Estimated by a model fitted to DFT

* PtCoO2(0001) grown on Ba2ZnSb2(010): ML-predicted r²SCAN+rVV10 (remark: this method failed a lab check: work of separation) separation work 2.72 J/m²